Task: estimate the ML-r2SCAN+rVV10 with HSE06 band edges result for the F_S defect in triclinic Tl2SiS3 (P-1, no. 2) (under the most favorable growth conditions for the defect) (remark: further charges may be stable).
Answer: formation energy at the VBM for charge state +1 -0.87 eV

Q: What does ML-r2SCAN+rVV10 shifted to the HSE06 gap give for monoclinic BiNp3Sb2Te6 (C2/m, no. 12)?
A: The coefficient of direct absorption for 589 nm light is 48.9 per μm.